Neural-network predictions for possibly hypothetical materials

Calculations on a-Zr17.5Ti7.7Hf6.4La2O66.3 with ML-r²SCAN+rVV10 (remark: a learned potential made the glass) yield a formation energy per atom of -3.62 eV/atom.